Estimates from a network trained on simulations (not simulated directly):

NbPdS3 (space group P2/m, monoclinic) / ML-r²SCAN / intrinsic resistivity at 300 K: 117 uOhm cm
Ca2Au6Sn (space group P-3m1, trigonal) / ML-r²SCAN / intrinsic resistivity at 300 K: 28.0 uOhm cm
Y3Hf9Sc6P2N10 (space group P21/c, monoclinic) / ML-r²SCAN / intrinsic resistivity at 300 K: 65 uOhm cm
Co6Ni8Pt (space group P1, triclinic) / ML-PBEsol with spin–orbit coupling / intrinsic resistivity at 300 K: 4.24 uOhm cm
YAlSnTe (space group P-3m1, trigonal) / ML-r²SCAN / intrinsic resistivity at 300 K: 113 uOhm cm
Ni5SbS2 (space group I4/mmm) / ML-r²SCAN / intrinsic resistivity at 300 K: 39.2 uOhm cm
Ag2Pd3O9 (space group Immm, orthorhombic) / ML-r²SCAN / intrinsic resistivity at 300 K: 65 uOhm cm
MgCr3Tc3N2 (space group Pm, monoclinic) / ML-r²SCAN / intrinsic resistivity at 300 K: 55 uOhm cm
La8C4N3 (space group P42/mmc, tetragonal) / ML-r²SCAN / intrinsic resistivity at 300 K: 148 uOhm cm
ZrWRh6 (space group P4/mmm) / ML-r²SCAN / intrinsic resistivity at 300 K: 11.4 uOhm cm
Nb6C5 (space group P1, triclinic) / ML-PBEsol / intrinsic resistivity at 300 K: 46.3 uOhm cm
Cs3VCu12P7Ru (space group P4/mmm) / ML-r²SCAN / intrinsic resistivity at 300 K: 50 uOhm cm
EuIn3 (space group Pm-3m, cubic) / ML-PBEsol / intrinsic resistivity at 300 K: 18.4 uOhm cm
Dy2YSeS2 (space group P-6m2, hexagonal) / ML-PBEsol with spin–orbit coupling / intrinsic resistivity at 300 K: 40.2 uOhm cm
Sr2YScS4 (space group P63/mmc) / ML-r²SCAN / intrinsic resistivity at 300 K: 47 uOhm cm
La2Te7PPd23 (space group R3m, rhombohedral) / ML-r²SCAN / intrinsic resistivity at 300 K: 102 uOhm cm
Mg4PtAu (space group P4/mmm, tetragonal) / ML-PBEsol / intrinsic resistivity at 300 K: 7.3 uOhm cm
HoPdTl (space group P63/mcm) / ML-r²SCAN / intrinsic resistivity at 300 K: 50 uOhm cm
TiTaBi2 (space group P21/m) / ML-r²SCAN / intrinsic resistivity at 300 K: 32.2 uOhm cm
Mn48Al3Co10Ge3Rh3 (space group P-62m) / ML-PBEsol with spin–orbit coupling / intrinsic resistivity at 300 K: 151 uOhm cm
Mn2V5Fe8Co2Si5 (space group P-4m2, tetragonal) / ML-r²SCAN / intrinsic resistivity at 300 K: 47 uOhm cm
LiSc4Ge4 (space group Pnma, orthorhombic) / ML-r²SCAN / intrinsic resistivity at 300 K: 89 uOhm cm
Au3BeAl5 (space group Imm2, orthorhombic) / ML-PBEsol with spin–orbit coupling / intrinsic resistivity at 300 K: 10.2 uOhm cm
Sr2WB6 (space group R-3m) / ML-r²SCAN / intrinsic resistivity at 300 K: 40.8 uOhm cm